Estimated by a model fitted to DFT

wurtzite AlN, Ga on Al's site next to Mo on Al's site by surrogate HSE06 (remark: shallow levels aren't counted) => 0/-1 transition level relative to the CBM (downward) 0.95 eV
monoclinic Ga2O3, zinc-on-gallium substitution adjacent to a vanadium interstitial defect by ML-predicted HSE06 (remark: shallow levels aren't counted) => charge-state transition level (+2/+1) under the CBM 1.7 eV
C in Fd-3m, oxygen in place of one carbon atom paired with a Fe_i interstitial by estimated HSE06 (remark: shallow levels aren't counted) => +2/+1 level below the conduction band minimum 4.86 eV
rutile GeO2, C_Ge-C_i complex by surrogate HSE06 (remark: shallow levels aren't counted) => distance of the +1/0 level below the conduction band 0.99 eV